As2O5 (space group Pbam); ML-r²SCAN; 33 component of the elastic stiffness tensor in Voigt notation 285 GPa
Rh2PdSn11Mn8 (space group Imm2); ML-r²SCAN; 33 component of the elastic stiffness tensor in Voigt notation 127 GPa
Mn2SrS4 (space group P-1); ML-r²SCAN; 33 component of the elastic stiffness tensor in Voigt notation 82 GPa
RhAu4Sc5 (space group P4/mmm); ML-r²SCAN; 33 component of the elastic stiffness tensor in Voigt notation 160 GPa
Pt2La3 (space group R-3); ML-r²SCAN; 33 component of the elastic stiffness tensor in Voigt notation 81 GPa
Ga4Pt4La3 (space group P4/mmm); ML-r²SCAN; 33 component of the elastic stiffness tensor in Voigt notation 158 GPa
TeSeS2O2 (space group R-3m); ML-r2SCAN+rVV10 and r2SCAN; 33 component of the elastic stiffness tensor in Voigt notation 29 GPa
Mg7Rh6 (space group R-3m); ML-r²SCAN; 33 component of the elastic stiffness tensor in Voigt notation 202 GPa
Hf4NbIrBi2 (space group I4/mcm); ML-r2SCAN+rVV10; 33 component of the elastic stiffness tensor in Voigt notation 191 GPa
MnBaTeO6 (space group P312); ML-r2SCAN+U; 33 component of the elastic stiffness tensor in Voigt notation 127 GPa
Sc4GeAl2Bi (space group P-6m2); ML-r²SCAN; 33 component of the elastic stiffness tensor in Voigt notation 123 GPa
GaAl5Mo2 (space group Amm2); ML-r²SCAN; 33 component of the elastic stiffness tensor in Voigt notation 309 GPa